# Neural-network predictions for real and hypothetical materials

## Ta3S4 (C2/m)
ML-r²SCAN results
elastic modulus c66: 71.6 GPa

## Hf4Ir3V (I4/mmm)
ML-r²SCAN results
elastic modulus c66: 76.2 GPa

## Ba2Mg4NSn3 (P-4m2)
ML-r²SCAN results
elastic modulus c66: 30.3 GPa

## Cl9KNb3Pd (P-1)
ML-r²SCAN results
elastic modulus c66: 10.3 GPa

## C10H8RuN14 (P1)
ML-r2SCAN+rVV10 results
elastic modulus c66: 10.1 GPa

## ErGa16LaTa4V4 (C2)
ML-r²SCAN results
elastic modulus c66: 91.7 GPa

## Ag6In2Mg9P (I4mm)
ML-r²SCAN results
elastic modulus c66: 28.6 GPa

## Ca2Au5Zn4 (Pmma)
ML-r²SCAN results
elastic modulus c66: 28.9 GPa

## C9H6Br3NOS (P21)
ML-r2SCAN+rVV10 results
elastic modulus c66: 6.5 GPa

## Ga2Sn3 (P42/mnm)
ML-r²SCAN results
elastic modulus c66: 20.8 GPa

## As2BiLa5 (I4/mcm)
ML-r²SCAN results
elastic modulus c66: 29.3 GPa

## CuHgMnRu (Pmmm)
ML-r²SCAN results
elastic modulus c66: 86.0 GPa